Surrogate-model predictions

| Formula | Space group | System | Theory | Result |
|---|---|---|---|---|
| hexagonal La2O3 | P-3m1 | Hf on La's site next to W on La's site | ML-HSE06 | pairing energy (Hf_La^• + W_La^••• → (Hf_La-W_La)^••••, energy cost of separating the pair) 0.24 eV |
| zinc blende Si0.5Ge0.5 | - | vanadium substituting for germanium next to boron substituting for silicon, an ordered alloy | ML-estimated HSE06 | pairing energy (B_Si′ + vanadium_Ge′ → (B_Si-vanadium_Ge)′′, energy cost of separating the pair) -0.44 eV |
| alpha-quartz GeO2 | P3121 | Be on Ge's site next to a vacancy of O | ML-HSE06 | pairing energy (Be_Ge′ + V_O^× → (Be_Ge-V_O)′, energy cost of separating the pair) 1.98 eV |
| magnesium oxide | - | Nb_Mg–Lu_Mg | ML-HSE06 | pairing energy (Lu_Mg^× + Nb_Mg^× → (Lu_Mg-Nb_Mg)^×, energy cost of separating the pair) 0.69 eV |